# Neural-network predictions for real and hypothetical materials

Calculations on MgV3O8 (P1) with ML-r²SCAN+U shifted to the HSE06 gap yield a refractive-index anisotropy at 589 nm of 0.244. Calculations on ReSbH8O2 (P21/c, monoclinic) with ML-r²SCAN+rVV10 shifted to the HSE06 gap yield a refractive-index anisotropy at 589 nm of 0.126. Calculations on YMnVPbO6 (Cm, monoclinic) with ML-r²SCAN+U shifted to the HSE06 gap yield a refractive-index anisotropy at 589 nm of 0.169. Calculations on RbNpBr6 (R-3, rhombohedral) with ML-r²SCAN+rVV10 shifted to the HSE06 gap yield a refractive-index anisotropy at 589 nm of 0.073. With ML-r²SCAN+U shifted to the HSE06 gap, we obtain for Ba2Sn(PO4)2 (P21/c) a refractive-index anisotropy at 589 nm of 0.0229. Calculations on LaThNbO6 (P-31c, trigonal) with ML-r²SCAN+U shifted to the HSE06 gap yield a refractive-index anisotropy at 589 nm of 0.097. With ML-r²SCAN shifted to the HSE06 gap, we obtain for MnCr2SiS6 (R3, rhombohedral) a refractive-index anisotropy at 589 nm of 0.120. Calculations on Na3TaO4 (Fmmm, orthorhombic) with ML-r²SCAN shifted to the HSE06 gap + spin-orbit coupling yield a refractive-index anisotropy at 589 nm of 0.069.